# Learned estimates of DFT results

a-(ZrO$_{2}$)$_{0.518}$(TiO$_{2}$)$_{0.306}$(Ta$_{2}$O$_{5}$)$_{0.129}$(Al$_{2}$O$_{3}$)$_{0.047}$ was studied in ML-DFT-r2SCAN (remark: a learned potential made the glass), where its ε(0) equals 22.2.
VZr$_{5}$ (No. 10) was studied in ML-DFT-r2SCAN, where its heat of formation equals 0.05 eV/atom.